Learned estimates of DFT results for materials that may not exist (not simulated directly):

| compound | space group | functional | estimated minimum direct band gap with spin-orbit coupling [eV] |
|---|---|---|---|
| tetragonal Ba3SnF8 | I4/mmm, No. 139 | ML-r²SCAN+rVV10 | 4.98 |
| orthorhombic SrSnF4 | Cmcm, No. 63 | ML-DFT-r2SCAN | 3.84 |
| tetragonal ordered K0.5Na0.5MgP | P4mm, No. 99 | ML-DFT-HSE06 | 2.15 |
| tetragonal Sn5TeO4 | I4, No. 79 | ML-DFT-HSE06 | 1.30 |
| tetragonal Cs2ZnO2 | I4/mmm, No. 139 | ML-DFT-r2SCAN | 2.70 |
| rhombohedral Cs3K2CuSb2 | R-3m, No. 166 | ML-DFT-HSE06 | 1.75 |
| Sr-hardystonite (Sr2ZnSi2O7) | - | ML-GW (G0W0 from r²SCAN) | 7.46 |
| monoclinic Zr2ZnHg2WO10 | Cm, No. 8 | ML-r²SCAN+rVV10 | 2.22 |
| monoclinic Ca2Fe2TaN5 | P2_1, No. 4 | ML-DFT-r2SCAN | 1.07 |
| ScNbS4 | C2/m | ML-DFT-HSE06 | 0.49 |
| cubic KSrMgBi | F-43m, No. 216 | ML-r²SCAN+rVV10 | 0.57 |
| Ca7SnNb8F48 | P1 | ML-DFT-HSE06 | 1.98 |
| monoclinic Hg2WO4 | C2/c, No. 15 | ML-r²SCAN+U | 2.30 |
| orthorhombic ordered Cd0.6Zn0.4Te0.2Se0.8 | Imm2, No. 44 | ML-GW (G0W0 from r²SCAN) | 1.52 |
| Sr3Si2O7 | P21/c | ML-DFT-HSE06 | 6.14 |
| orthorhombic LiGaTeS | Pna2_1, No. 33 | ML-DFT-HSE06 | 3.08 |
| PbHfO4 | I41/a | ML-DFT-r2SCAN | 1.92 |
| monoclinic BiSiO3 | P2_1/c, No. 14 | ML-DFT-HSE06 | 2.36 |
| orthorhombic PbSn2TeSe2 | Pnma, No. 62 | ML-r²SCAN+rVV10 | 0.59 |
| tetragonal Zr2GeO6 | P4_2/nmc, No. 137 | ML-DFT-r2SCAN | 4.39 |
| triclinic ordered CuBTe0.25Se1.75 | P1, No. 1 | ML-DFT-r2SCAN | 1.58 |
| cubic LiMgCuH6 | P-43m, No. 215 | ML-DFT-r2SCAN | 2.44 |
| orthorhombic RbAlPo | Pmma, No. 51 | ML-DFT-HSE06 | 0.64 |
| orthorhombic K2TaNbPbO7 | Imm2, No. 44 | ML-DFT-HSE06 | 3.86 |
| hexagonal Rb6MoP4 | P6_3mc, No. 186 | ML-DFT-HSE06 | 1.34 |
| orthorhombic CsPbF5 | Imma, No. 74 | ML-DFT-HSE06 | 4.98 |
| monoclinic RbCa2LaSe4 | P2/m, No. 10 | ML-DFT-HSE06 | 2.62 |
| Cd2Ta2O7 | Cmcm | ML-DFT-HSE06 | 3.96 |
| orthorhombic ZrGeSeS3 | Pmn2_1, No. 31 | ML-DFT-HSE06 | 1.38 |
| scheelite LaNbO4 | - | ML-GW (G0W0 from r²SCAN) | 6.55 |
| Y2ZnTiO6 | P4mm | ML-DFT-r2SCAN | 2.97 |
| monoclinic RbHfO(PO4) | C2/c, No. 15 | ML-DFT-HSE06 | 6.43 |